Neural-network predictions (not simulated directly)

Sr₁₀Mn₂Al₈Pd₈Rh (space group P-4m2, no. 115) | ML-r²SCAN | S-wave velocity VS 2.08 km/s
RbEr₂Cu₃Se₅ (space group Cmcm, no. 63) | ML-r²SCAN | bulk/shear modulus ratio 1.72
Cs3TlHg2Cl8 (space group P-3m1) | ML-r2SCAN+rVV10 | ΔEf with SOC -1.53 eV atom⁻¹
NaNiAlF₆ (space group P-31c, no. 163), absolute temperature 300 K | ML-r2SCAN+U | Wigner coherence term as a percentage of total κL 9.6